Estimates, from a fitted model

Columns: ML-estimated lattice component of the thermal conductivity [W/mK]; ML-estimated coefficient of thermal conductivity [W/(m K)]; ML-estimated bulk modulus K [gigapascals]; ML-estimated heat of formation [eV atom⁻¹]
Rb6Mg9Ge6PdSe26 | 0.85 0.92 23.2 -1.02
VNi2Ge (Fm-3m, No. 225) | 3.54 10.0 180 -0.33
Al0.35Ge0.35Au0.285Pt0.015Te | 0.81 0.85 34.3 -0.31
Ba3GaSb3 (P2_1/c, No. 14) | 0.79 0.88 30.7 -1.02
Nd3ErTlCd3Pd4 | 1.55 13.2 78 -0.69
Pd5ZnS | 2.63 28.1 149 -0.36
TiTeS | 3.72 4.23 34.3 -1.13
MnNSb6 | 1.48 1.58 49.3 0.00
Sr5Al2Sn3Pb3 | 1.09 4.72 38.5 -0.57
KSrP (P-62m) | 1.70 1.60 32.3 -0.89
Fe4Eu0.0184Ba0.9016Sb12.04 | 1.91 1.95 90 -0.21
Ce0.96Sm0.04 | 2.59 8.6 21.3 -0.07
GaAs0.83Bi0.17 (F-43m, No. 216) | 8.7 6.4 72 -0.33
SiSbS3 | 2.00 1.56 23.6 -0.55
Ca3.34Dy0.66Bi3 | 1.41 1.07 41.0 -1.01
Rb2Zr3CdTe8 | 0.66 0.58 23.6 -1.06
Sb2TeBr | 0.76 0.77 32.8 -0.27
AlFe2Nb | 22.0 19.9 201 -0.35
MnP6Pd (Im-3) | 10.3 6.5 111 -0.35
LuKSn | 1.69 1.88 31.1 -0.51
CeNiCu | 3.86 14.3 71 -0.27
RuNiIn6 (Im-3) | 1.12 5.7 78 -0.18
Ho11.55RuGa1.45 | 1.78 1.49 52 -0.31
Ni2TaGa3 | 3.85 26.7 166 -0.41